These calculated values have been blurred a little, so none is exact.

The entry for sodium in hexagonal close-packed cobalt at 600 K records the approximate DFT (r2SCAN) grain boundary segregation free energy as about -0.48 eV.
For reference, the approximate DFT (r2SCAN) grain boundary segregation free energy for F-doped Pt at 600 K is about -0.4 eV.
The grain boundary segregation free energy that approximate DFT (r2SCAN) assigns to I-doped Pt at 450 K is about -1.2 eV.
The approximate DFT (r2SCAN) functional places the grain boundary segregation free energy for B in Ag at 900 K at about -0.5 eV.
Here the grain boundary segregation free energy for Sc in Cu at 850 K is given by approximate DFT (r2SCAN) as about -0.7 eV.
If approximate DFT (r2SCAN) is used for C in Ag at 750 K, the resulting grain boundary segregation free energy is -0.08 eV.
The approximate DFT (r2SCAN) result for the grain boundary segregation free energy of Cr-doped Ag at 500 K is 0.06 eV.
The approximate DFT (r2SCAN) functional places the grain boundary segregation free energy for Hg-doped W at 750 K at -1.9 eV.
Next is Co-doped Ru at 700 K, where approximate DFT (r2SCAN) puts the grain boundary segregation free energy at about -0.34 eV.
The approximate DFT (r2SCAN) value of the grain boundary segregation free energy for N-doped Pd at 800 K is about -0.25 eV.
The short answer is that the approximate DFT (r2SCAN) grain boundary segregation free energy for Ga-doped Ir at 400 K is about -0.6 eV.
For the grain boundary segregation free energy of Au-doped Pd at 800 K, approximate DFT (r2SCAN) yields -0.60 eV.
Within the approximate DFT (r2SCAN) approximation, the grain boundary segregation free energy for Mg-doped Pd at 650 K takes the value 0.1 eV.
We report the approximate DFT (r2SCAN) grain boundary segregation free energy for La-doped Ta at 650 K as -1.1 eV.
For Ba in W at 450 K, the grain boundary segregation free energy expected from approximate DFT (r2SCAN) is -2.9 eV.
